Please note that all values here are machine-learned estimates of the indicated method's results, not actual calculations or measurements. Some random noise has been added.

Q: What is the ML-DFT-HSE06 pair binding energy (neutral defects, positive means attraction) for a C dopant on a Ge site neighboring a Ga dopant on a Si site (C_Ge–Ga_Si) in zinc-blende SiGe (F-43m, cubic, ordered arrangement of the alloy atoms)? A: about 0.6 eV.
Evaluating the pairing energy (isolated defects minus complex) for neutral pair from neutral constituents for Ta replacing Si paired with a missing Ge atom (Ta(Si)–v(Ge)) in zinc-blende SiGe (long-range-ordered alloy) with ML-DFT-HSE06 gives 2.9 eV.
The value we adopt for the ML-DFT-HSE06 attachment energy (one extra neutral interstitial joining a neutral cluster, positive if bound) of the dopant-decorated vacancy Be3V in diamond cubic Si (Fd-3m) after capturing a single gold interstitial is about 4.9 eV.
At the ML-DFT-HSE06 level, the pairing energy (positive if bound) for neutral pair from neutral constituents for a lanthanum-on-germanium substitution neighboring a tin-on-germanium substitution (La_Ge–Sn_Ge) in zinc-blende GeSi (modeled as an ordered alloy) is about 0.4 eV.
Turning to a vacant site bordered by one Bi and one Zn in substitutional positions in silicon (Si) (remark: all defects neutral), the ML-DFT-HSE06 overall binding energy amounts to 4.0 eV.
Estimated binding energy of the added interstitial for the complex formed when the Pd_i defect joins a vacancy with two Zn on neighbouring lattice sites in diamond cubic silicon (No. 227) (remark: all defects neutral) (ML-DFT-HSE06): 2.6 eV.
The ML-DFT-HSE06 data give the binding energy of the complex (isolated defects minus complex) for neutral pair from neutral constituents for Ga on Ge's site next to interstitial Au in zinc-blende SiGe (F-43m, an ordered alloy) as about 1.0 eV.
The short answer is that the ML-DFT-HSE06 association energy for neutral defects (positive if bound) for a W interstitial defect paired with a B interstitial defect in diamond-cubic Ge is 2.07 eV.
In the case of In on Si's site next to interstitial Zn in zinc-blende SiGe (F-43m, an ordered alloy), the pairing energy for neutral defects (isolated defects minus complex) from ML-DFT-HSE06 is 1.5 eV.
For the zirconium interstitial trapped by a monovacancy with three Be substituted in its first shell in diamond-cubic Ge (Fd-3m) (remark: all defects neutral), the ML-DFT-HSE06 stepwise interstitial binding energy is about 2.4 eV.
Note that the ML-DFT-HSE06 binding energy (positive if they attract) (between neutral defects) for the silver interstitial paired with the fluorine interstitial in diamond cubic silicon (Fd-3m, No. 227) is 1.0 eV.
Evaluating the binding energy (positive if they attract) (between neutral defects) for a pair made of a barium substitutional on germanium and a carbon interstitial in zinc-blende Si0.5Ge0.5 (ordered alloy) with ML-DFT-HSE06 gives 1.89 eV.
The ML-DFT-HSE06 functional places the incremental interstitial binding energy for the defect in diamond cubic Si (Fd-3m) made by adding one zinc atom in an interstitial position to a single N2V defect (remark: all defects neutral) at 3.9 eV.
In ML-DFT-HSE06, the association energy (neutral defects, energy released on pairing) associated with a pair made of substitutional Fe on the Ge site and an interstitial Fe atom in zinc-blende SiGe (ordered alloy phase) is 1.9 eV.
Density functional theory with ML-DFT-HSE06 puts the interstitial trapping energy for Si-I containing one zinc atom in an interstitial position attached to a vacancy decorated with one As on adjacent substitutional sites (remark: all defects neutral) at about 5.3 eV.
Going by ML-DFT-HSE06, the complex binding energy (> 0 is attractive) for neutral defects for the complex formed by substitutional B and the Ti interstitial (B(Si)–Tiᵢ) in diamond cubic silicon (#227) should be 1.8 eV.
Question: For the Se–Pd complex (Se_Ge–Pd_Ge) in diamond-cubic Ge, what is the binding energy Eb (positive if bound) for neutral pair from neutral constituents in ML-DFT-HSE06? Answer: 2.4 eV.
